ML-r2SCAN+rVV10 with HSE06 band edges predicts that Ge-site Co (Co_Ge) in Ba2GeTe2Se2 (space group P21/m) (in the growth limit that most favours this defect) (remark: further charges may be stable) has an energy of defect formation with the Fermi level at the gap centre of 0.83 eV. ML-HSE06 + spin-orbit coupling gives the interface of InxGa1−xAs (x = 0.875) with ZnSe1−xTex (x = 0.3125), (001) orientation, at the in-plane lattice constant of GaAs (remark: this method failed a lab check) a ΔEv (In0.875Ga0.125As relative to ZnSe0.6875Te0.3125) of 0.62 eV.